Surrogate-model predictions

Within ML-predicted r²SCAN+rVV10, R-3m Ti5Al2C3(0001) on Pm-3m HoRh(111) is found to have a separation work of 3.84 J m-2.
P63/mmc Re(10-11) on R-3m RbHoS2(10-11) was studied in ML-predicted r²SCAN+rVV10 (remark: this method failed a lab check: work of separation), where its separation work equals 1.48 J m-2.
Within ML-predicted r²SCAN+rVV10, LiGa(111) (Fd3̄m) on top of MgCu₂(111) (Fd3̄m) is found to have a separation work of 1.93 J m-2.
Pnma BaCO3(001) on F-43m BeSe(110) was studied in ML-predicted r²SCAN+rVV10, where its separation work equals 0.34 J m-2.
P4/nmm Ta2Se(001) on P63/mmc Dy(10-11) was studied in ML-predicted r²SCAN+rVV10, where its separation work equals 1.62 J m-2.
HfMo₂(110) (Fd3̄m) on top of VTc(100) (Pm3̄m) was studied in ML-predicted r²SCAN+rVV10, where its separation work equals 5.5 J m-2.
the Co(0001)/LaInO₃(010) interface was studied in ML-predicted r²SCAN+rVV10 (remark: this method failed a lab check: a work of adhesion's change between two substrates), where its ideal work of separation (W_sep) equals 2.1 J m-2.
the Os(0001)/CaWO₄(001) interface was studied in ML-predicted r²SCAN+rVV10 (remark: this method failed a lab check: a work of adhesion's change between two substrates), where its ideal work of separation (W_sep) equals 0.87 J m-2.
Within ML-predicted r²SCAN+rVV10, CaO(100) (Fm3̄m) on top of LaNbO₄(110) (C2/c) is found to have a separation work of 0.81 J m-2.
NiSb(101̄1) (P6₃/mmc) on top of MgAg(110) (Pm3̄m) was studied in ML-predicted r²SCAN+rVV10, where its separation work equals 2.02 J m-2.
Within ML-predicted r²SCAN+rVV10, AgScO₂(112̄0) (R3̄m) on top of Cu₂CdGeTe₄(103) (I4̄2m) is found to have a separation work of 0.86 J m-2.
Within ML-predicted r²SCAN+rVV10, Fm-3m DyH2(110) on P-3m1 Cs2PtC2(10-10) (remark: this method failed a lab check: work of separation) is found to have a separation work of 0.51 J m-2.
I4/mcm Fe2B(001) on P21/m HfSe3(001) was studied in ML-predicted r²SCAN+rVV10 (remark: this method failed a lab check: work of separation), where its separation work equals 1.74 J m-2.
Rh(110) (Fm3̄m) on top of ScNiSb(110) (F4̄3m) was studied in ML-predicted r²SCAN+rVV10 (remark: this method failed a lab check: work of separation), where its separation work equals 3.44 J m-2.
Within ML-predicted r²SCAN+rVV10, MgBr₂(0001) (P3̄m1) on top of Ag₃AsS₃(112̄0) (R3c) is found to have a separation work of 0.21 J m-2.
Within ML-predicted r²SCAN+rVV10, PbTiO₃(210) (P4mm) on top of CdSe(110) (F4̄3m) is found to have a separation work of 0.69 J m-2.
Within ML-predicted r²SCAN+rVV10, Pmmn Ag3Sn(100) on Ibam Ti6Ge5(110) is found to have a separation work of 2.13 J m-2.
Within ML-predicted r²SCAN+rVV10, MgBr₂(0001) (P3̄m1) on top of ZnGeN₂(100) (Pna2₁) is found to have a separation work of 0.32 J m-2.
P63/mmc Mo2GaC(10-12) on R-3m NiCl2(0001) was studied in ML-predicted r²SCAN+rVV10 (remark: this method failed a lab check: work of separation), where its separation work equals 0.56 J m-2.
Within ML-predicted r²SCAN+rVV10, Ta(100) (Im3̄m) on top of FeCo(110) (Pm3̄m) is found to have a separation work of 4.25 J m-2.
P63/mmc V2AlC(0001) on Pnnm CuSe2(010) was studied in ML-predicted r²SCAN+rVV10, where its separation work equals 3.22 J m-2.
Within ML-predicted r²SCAN+rVV10, P6/mmm SrAg5(10-10) on P-6m2 MoP(10-11) is found to have a separation work of 2.09 J m-2.
Within ML-predicted r²SCAN+rVV10, CaCd₂As₂(0001) (P3̄m1) on top of RuTe₂(111) (Pa3̄) is found to have a separation work of 0.94 J m-2.
Within ML-predicted r²SCAN+rVV10, Immm Rb2PtS2(001) on R-3m Sb2Te3(0001) is found to have a separation work of 0.34 J m-2.